Estimates for ideal, clean interfaces

| crystal | functional | remark | result |
|---|---|---|---|
| Ir(001)–N-terminated tungsten carbide-structured TaN(0001) interface | surrogate r2SCAN+rVV10 | this method has passed no lab check, and failed one on pairs that react | interfacial cleavage energy 3.5 J/m² |
| P6/mmm YSi2(11-20) on Cmcm ZrTe5(010) | surrogate r2SCAN+rVV10 | - | work of separation (WoS) 0.4 J/m² |
| NaCl-type NdS(100) grown on cubic CoSi2(110) | surrogate r2SCAN+rVV10 | - | work of separation (WoS) 1.9 J/m² |
| P63/mmc NiSb(10-11) on Fd-3m CoCr2O4(100) | surrogate r2SCAN+rVV10 | this method failed a lab check: work of separation | work of separation (WoS) 1.8 J/m² |
| chalcopyrite CuInTe2(110) grown on trigonal Te(10-10) | surrogate r2SCAN+rVV10 | - | work of separation (WoS) 0.5 J/m² |
| orthorhombic LaYO3(001) grown on cubic InP(100) | surrogate r2SCAN+rVV10 | - | work of separation (WoS) 1.1 J/m² |
| Pm-3m NbIr3(110) on Fm-3m NaCl(110) | surrogate r2SCAN+rVV10 | this method failed a lab check: work of separation | work of separation (WoS) 1.2 J/m² |
| monoclinic Pt3Si(110) grown on orthorhombic Cr3C2(001) | surrogate r2SCAN+rVV10 | - | work of separation (WoS) 4.2 J/m² |
| Pm-3m Sc3InN(100) on P4/nmm LaOF(001) | surrogate r2SCAN+rVV10 | this method failed a lab check: work of separation | work of separation (WoS) 1.3 J/m² |
| hexagonal Ti(0001) grown on cubic PtP2(100) | surrogate r2SCAN+rVV10 | this method failed a lab check: work of separation | work of separation (WoS) 4.5 J/m² |
| I4/mmm NbGa3(101) on Fd-3m YPt2(100) | surrogate r2SCAN+rVV10 | - | work of separation (WoS) 3.1 J/m² |
| antiperovskite Ti3AlC(100) grown on cubic BP(100) | surrogate r2SCAN+rVV10 | this method failed a lab check: work of separation | work of separation (WoS) 3.8 J/m² |